At the ML-r2SCAN level, monoclinic Cr2Ni6Pt (space group C2/m) shows a shear modulus of 96 GPa. According to ML-r²SCAN+rVV10 with HSE06 band edges, S on O's site in Fr2In2As2O (space group C2/m) (in the growth that favours it most) (remark: further charges may be stable) has a defect formation energy E^f for a mid-gap Fermi level of 0.90 eV. At the ML-r2SCAN level, a (121)-oriented tetragonal Ti4Mo surface (space group I4/m) shows a surface energy γ of 2.08 J m-2. At the ML-PBEsol level, monoclinic Ga8Si7GeBi8 (space group Cm) shows an intrinsic resistivity at 300 K of 48 uOhm cm. According to ML-r2SCAN, orthorhombic CaSmPt2 (space group Amm2) has an ωp of 4.31 eV. According to ML-r2SCAN, orthorhombic PrY3MnSi3F4 (space group Cmcm) (remark: 4f levels left out) has an estimated E_gap of 0.00 eV. According to ML-r2SCAN, monoclinic La(SeO3)F (space group P21/m) has an enthalpy of formation of -2.56 eV per atom. At the ML-r²SCAN with HSE06 band edges level, the F_S defect in kesterite-type Cu2ZnSnS4 (defect formation energy minimized over growth conditions) (remark: further charges may be stable) shows a defect formation energy E^f for a mid-gap Fermi level of 1.25 eV. At the ML-r²SCAN+rVV10 with HSE06 band edges level, 1L-arsenene/Cd(0001) (remark: this method failed a lab check) shows an n-type barrier height of 0.49 eV. According to an ML model of a dielectric-dependent hybrid with spin–orbit coupling, the junction between β-Ga1.75Al0.25O3 and β-Al0.75In0.5Ga0.75O3 on a (001) β-Al1.25Ga0.75O3 substrate (remark: this method failed a lab check) has a conduction-band offset (β-Al0.75In0.5Ga0.75O3 minus β-Al0.25Ga1.75O3) of -0.28 eV. At the ML-r2SCAN level, the (113) surface of La2Au3Zn4In (space group P-4m2) shows a surface energy γ of 1.03 J m-2. At the ML-r2SCAN level, the (0001) surface of Pr2Cd3Sb4 (space group P63mc) shows a surface energy γ of 0.44 J m-2. According to ML-r²SCAN and r²SCAN+rVV10, rhombohedral HgGa2Si2Se2 (space group R-3m) has a static dielectric constant κ of 10.9. According to ML-r2SCAN, triclinic SrCr2HfS6 (space group P1) has an effective mass (holes) of 2.53 m₀. According to ML-HSE06, P on Tl's site in TlP (space group P212121) (remark: further charges may be stable) has a (+/0) donor level above the valence band of 0.54 eV. At the ML-r2SCAN level, non-crystalline SrMgSiTiOxNy (Sr:Mg:Si:Ti = 42:30:22:6, O:N = 69:31) (remark: a learned potential made the glass) shows an E_form of -2.39 eV per atom. According to ML-r2SCAN, orthorhombic KNaVOF5 (space group Pna21) (T/K = 300) has an isotope-pure lattice thermal conductivity (LTC) of 0.84 W m⁻¹ K⁻¹. According to ML-r2SCAN, DyTeO4Cl (space group C2/m) has a static dielectric constant κ of 9.5. At the ML-HSE06 level, triclinic K6PbBaSc4S12 (space group P-1) shows an estimated E_gap of 1.42 eV. At the ML-r2SCAN level, cubic Ni5Pd2 (space group Im-3) shows an ωp of 5.36 eV. According to ML-r2SCAN, PtCo on amorphous ZrO2 (remark: a learned potential made the glass) has an unrelaxed Wad of 1.77 J m-2. According to ML-r2SCAN, a dilute Ga impurity in omega-Hf has an enthalpy of dissolution of the solute from its elemental form of -0.55 eV. At the ML-PBEsol level, a (011)-oriented orthorhombic Ta6Ge3B4C2 surface (space group Amm2) shows a work function Φ of 4.34 eV. At the ML-HSE06 with spin–orbit coupling level, the junction between Al0.625In0.375As and Al0.875Ga0.125As0.3125Sb0.6875 on a (001) InP substrate (remark: this method failed a lab check) shows a conduction-band offset (Al0.875Ga0.125As0.3125Sb0.6875 minus In0.375Al0.625As) of 0.26 eV.